Estimated by a model fitted to DFT

| Formula | Method | Work of separation [J/m^2] |
|---|---|---|
| rhombohedral BaGeF6(01-12) on top of rhombohedral KDyS2(10-14) | ML-estimated r2SCAN+rVV10 | 0.57 |